Rough figures, taken from calculations and perturbed at random

wurtzite ZnO, Ag_Zn-In_Zn pair
functional: approximate HSE06
charge transition level (+1/0) below the conduction band minimum: 1.96 eV